Machine-learning estimates, not calculations

A S atom occupying a N site paired with a W_Al substitution in wurtzite AlN was studied in ML-estimated HSE06 (remark: shallow levels aren't counted), where its E_C − ε(+1/0) equals 1.55 eV. Within estimated HSE06, the Ge_Si-Lu_Si complex in quartz (SiO2) (P3221) (remark: shallow levels aren't counted) is found to have a 0/-1 transition level relative to the CBM (downward) of 5.76 eV. A nearest-neighbor pair of Si at an O site and substitutional Ca on the Zr sublattice in monoclinic ZrO2 was studied in ML-HSE06 (remark: shallow levels aren't counted), where its -3/-4 thermodynamic level below the CBM equals 1.19 eV. A nearest-neighbor pair of substitutional Si on the Al sublattice and B at an Al site in θ-Al2O3 was studied in ML-HSE06 (remark: shallow levels aren't counted), where its +1/-1 thermodynamic level below the CBM equals 0.69 eV. A single Si vacancy paired with a single Re atom replacing Si at nearest-neighbour distance in hafnon (HfSiO4) was studied in estimated HSE06 (remark: shallow levels aren't counted), where its ε(-2/-3) measured down from the conduction band edge equals 3.38 eV. The Sn_Si-Ta_Zr pair in zircon, ZrSiO4 was studied in surrogate HSE06 (remark: shallow levels aren't counted), where its CBM-referenced depth of ε(-1/-2) equals 0.76 eV. A Li interstitial beside a C interstitial in diamond cubic Si was studied in estimated HSE06 (remark: shallow levels aren't counted), where its CBM-referenced depth of ε(+1/0) equals 0.62 eV. C replacing an O atom beside As at an O site in cassiterite (SnO2) was studied in ML-estimated HSE06 (remark: shallow levels aren't counted), where its E_C − ε(+5/+3) equals 1.48 eV.